LaPtIn (P21/m, no. 11) by ML-r²SCAN+rVV10 → enthalpy of formation -1.06 eV per atom
W2B contact on AlGaN2(0001) by ML-r²SCAN with HSE06 band edges (remark: this method failed a lab check) → electron barrier height 1.45 eV
PrAlO3(10-14) on Cr5B3(101) by ML-r²SCAN+rVV10 (remark: this method failed a lab check) → work of separation 2.49 J/m^2
KAl7Si2F30 (P-3, no. 147) by ML-HSE06 hybrid DFT → predicted bandgap energy 9.85 eV
AuTa2N3 (P63/mcm, no. 193), Rh in an interstitial position by an ML model of the study of a defect (r²SCAN, against HSE06's band edges) (remark: further charges may be stable) → defect formation energy for a midgap Fermi level, minimized over the allowed atomic chemical potentials 5.25 eV
Fe5Si3 (P63/mcm), (0001) surface by ML-r2SCAN meta-GGA → surface energy σ 1.80 J/m^2
Ba2Nb3PdO12 (I41/a, no. 88) by ML-PBEsol+U → total (electronic + ionic) dielectric constant 28.0
Bi2Si2O7 (C2/m, no. 12), vacant O site, growth conditions most conducive to defect formation by ML-r²SCAN with HSE06 band edges (remark: further charges may be stable) → formation energy (E_F = E_g/2) 0.99 eV
ordered CaBr0.5I1.5 (Imm2, no. 44), (0 1 0) surface plane by ML-r²SCAN+rVV10 → valence band maximum below the vacuum level 6.94 eV
film of BaSrTi2O6(110) [perovskite (100)] on rhombohedral BaTiO3(11-20) by ML-r²SCAN+rVV10 with HSE06 band edges → VBM of BaSrTi2O6 relative to BaTiO3 0.50 eV
La5LiO3 (P63/mcm, no. 193), La diffusing interstitially, path: the easiest by ML-r²SCAN+rVV10 on a learned potential's paths → diffusion barrier 0.39 eV
β-Al0.25In0.25Ga1.5O3/β-AlGaO3 on β-Al0.5In0.5GaO3(010) by an ML model of a dielectric-dependent hybrid + SOC (remark: this method failed a lab check) → VBM of β-Al0.25In0.25Ga1.5O3 relative to β-AlGaO3 0.01 eV
Cs4ZnTeO6 (P-1, no. 2), (0 0 1) surface plane by ML-r2SCAN meta-GGA → surface energy σ 0.26 J/m^2
NiO(100) with a Ti3AlC2(0001) overlayer by ML-r²SCAN+rVV10 with HSE06 band edges (remark: this method failed a lab check) → electron barrier height 2.27 eV
Cu2V2Te3S (C2, no. 5) by an ML model of an optimally tuned hybrid with spin-orbit coupling → predicted bandgap energy 0.68 eV
ordered GeSe0.25S0.75 (P-1, no. 2), Fe atom occupying a Ge lattice site, growth conditions most conducive to defect formation by ML-r²SCAN+rVV10 with HSE06 band edges (remark: further charges may be stable) → formation energy (E_F = E_g/2) 1.00 eV